Machine-learning estimates, not calculations

ML-predicted HSE06 gives a nearest-neighbor pair of a missing Si atom and a Si atom occupying a C site in 4H-SiC [P63mc] a binding energy for all-neutral constituents of 2.62 eV.
ML-estimated HSE06 predicts that a single Mn atom replacing Al paired with the Al vacancy at nearest-neighbour distance in wurtzite AlN has a fixed-charge binding energy for Mn_Al(+1) + v_Al(+1) → Mn_Al–v_Al(+2) of 0.38 eV.